Surrogate-model predictions

{"compound": "P63/m Si3N4(0001) on P-3m1 Sm2O2S(0001)", "method": "ML-estimated r2SCAN+rVV10", "interface separation energy [J m⁻²]": 3.2}
{"compound": "cubic Cu3Au (100) on a cubic Ba3SnO (110) substrate", "method": "ML-estimated r2SCAN+rVV10", "interface separation energy [J m⁻²]": 1.29}
{"compound": "cubic Co2FeAl (100) on a tetragonal Si3Ge (110) [diamond structure (100)] substrate", "method": "ML-estimated r2SCAN+rVV10", "remark": "this method failed a lab check: work of separation", "interface separation energy [J m⁻²]": 4.11}
{"compound": "film of Ir (111) on Si-ended V3Si (111) (A15 type)", "method": "ML-estimated r2SCAN+rVV10", "remark": "this method has passed no lab check, and failed one on pairs that react", "work of interfacial separation per unit area [J m⁻²]": 5.02}
{"compound": "cubic NbO (110) on a tetragonal Ba2ZnN2 (110) substrate", "method": "ML-estimated r2SCAN+rVV10", "remark": "this method failed a lab check: work of separation", "interface separation energy [J m⁻²]": 1.66}
{"compound": "P63mc AlN(10-10) on Pnnm FeAs2(010)", "method": "ML-estimated r2SCAN+rVV10", "interface separation energy [J m⁻²]": 1.61}
{"compound": "orthorhombic Ag2GeS3 (110) on an orthorhombic CsS (011) substrate", "method": "ML-estimated r2SCAN+rVV10", "interface separation energy [J m⁻²]": 0.31}
{"compound": "tetragonal MnAl (001) on a rhombohedral InSe (0001) substrate", "method": "ML-estimated r2SCAN+rVV10", "remark": "this method failed a lab check: work of separation", "interface separation energy [J m⁻²]": 1.33}
{"compound": "hexagonal Zr (0001) on a tetragonal Sr2Nb5O9 (001) substrate", "method": "ML-estimated r2SCAN+rVV10", "interface separation energy [J m⁻²]": 2.67}
{"compound": "cubic Mo3Si (110) on a tetragonal BaTiO3 (110) substrate", "method": "ML-estimated r2SCAN+rVV10", "remark": "this method failed a lab check: work of separation", "interface separation energy [J m⁻²]": 2.11}
{"compound": "cubic NdSb (100) on a tetragonal Ni2B (101) substrate", "method": "ML-estimated r2SCAN+rVV10", "interface separation energy [J m⁻²]": 2.49}
{"compound": "film of Pt (001) on YOF (0001) (rhombohedral oxyfluoride type)", "method": "ML-estimated r2SCAN+rVV10", "remark": "this method failed a lab check: a work of adhesion's change between two substrates", "work of interfacial separation per unit area [J m⁻²]": 0.5}
{"compound": "TiSi2 (021) [Cmcm] on a cubic FeNi3 (110) substrate", "method": "ML-estimated r2SCAN+rVV10", "interface separation energy [J m⁻²]": 4.35}
{"compound": "hexagonal HfB2 (10-11) on a hexagonal Lu (10-10) substrate", "method": "ML-estimated r2SCAN+rVV10", "interface separation energy [J m⁻²]": 3.41}
{"compound": "hexagonal Ti2InN (10-10) on a rhombohedral NiS (10-11) substrate", "method": "ML-estimated r2SCAN+rVV10", "interface separation energy [J m⁻²]": 1.79}
{"compound": "Pnma Ru2Si(010) on I4/mmm Hf3Te2(001)", "method": "ML-estimated r2SCAN+rVV10", "interface separation energy [J m⁻²]": 1.19}
{"compound": "F-43m InP(110) on F-43m ScNiSb(100)", "method": "ML-estimated r2SCAN+rVV10", "interface separation energy [J m⁻²]": 1.4}
{"compound": "hexagonal YCu5 (10-10) on a hexagonal Pt2B (0001) substrate", "method": "ML-estimated r2SCAN+rVV10", "interface separation energy [J m⁻²]": 4.01}
{"compound": "cubic Ni3Si (111) on a hexagonal BaAgSb (0001) substrate", "method": "ML-estimated r2SCAN+rVV10", "remark": "this method failed a lab check: work of separation", "interface separation energy [J m⁻²]": 0.92}
{"compound": "tetragonal ZrGeO4 (001) on a rhombohedral SrZrN2 (10-14) substrate", "method": "ML-estimated r2SCAN+rVV10", "interface separation energy [J m⁻²]": 1.88}
{"compound": "tetragonal In (101) on a hexagonal Ta4AlC3 (0001) substrate", "method": "ML-estimated r2SCAN+rVV10", "interface separation energy [J m⁻²]": 3.02}
{"compound": "P4/mmm TaRu(111) on Pm-3m CoGa(110)", "method": "ML-estimated r2SCAN+rVV10", "interface separation energy [J m⁻²]": 4.12}
{"compound": "cubic ScPt (110) on a cubic Ta (100) substrate", "method": "ML-estimated r2SCAN+rVV10", "interface separation energy [J m⁻²]": 3.31}
{"compound": "R-3m KErS2(10-14) on Pnnm FeSe2(101)", "method": "ML-estimated r2SCAN+rVV10", "interface separation energy [J m⁻²]": 0.67}
{"compound": "monoclinic La2Si2O7 (001) on a tetragonal Cu2ZnGeSe4 (001) substrate", "method": "ML-estimated r2SCAN+rVV10", "interface separation energy [J m⁻²]": 0.69}
{"compound": "film of Cu (111) on YPO4 (100) (zircon type)", "method": "ML-estimated r2SCAN+rVV10", "remark": "this method failed a lab check: a work of adhesion's change between two substrates", "work of interfacial separation per unit area [J m⁻²]": 0.76}
{"compound": "P63/mmc Cd(10-10) on P-6m2 NbN(10-11)", "method": "ML-estimated r2SCAN+rVV10", "interface separation energy [J m⁻²]": 2.56}
{"compound": "film of Ba (110) on MoB2 (01−12) (rhombohedral MoB2 type)", "method": "ML-estimated r2SCAN+rVV10", "remark": "this method has passed no lab check, and failed one on pairs that react", "work of interfacial separation per unit area [J m⁻²]": 2.2}
{"compound": "cubic Co2FeGa (100) on an orthorhombic OsAs2 (010) substrate", "method": "ML-estimated r2SCAN+rVV10", "remark": "this method failed a lab check: work of separation", "interface separation energy [J m⁻²]": 2.79}
{"compound": "tetragonal ZrAl3 (001) on a cubic CaTe (100) substrate", "method": "ML-estimated r2SCAN+rVV10", "remark": "this method failed a lab check: work of separation", "interface separation energy [J m⁻²]": 0.52}
{"compound": "tetragonal Ba4As2O (001) on a rhombohedral CaCO3 (10-14) substrate", "method": "ML-estimated r2SCAN+rVV10", "interface separation energy [J m⁻²]": 0.58}
{"compound": "monoclinic MoTe2 (001) on a cubic LiBr (110) substrate", "method": "ML-estimated r2SCAN+rVV10", "remark": "this method failed a lab check: work of separation", "interface separation energy [J m⁻²]": 0.19}